{"formula": "monoclinic Pr₂CuB₄O₁₀", "sg": "P2₁/c", "xc": "ML-DFT-r2SCAN", "K_0 [GPa]": 180}
{"formula": "Ti with Sn in solid solution (900 K)", "xc": "ML-DFT-r2SCAN", "Gibbs free energy of grain boundary segregation [eV]": -0.23}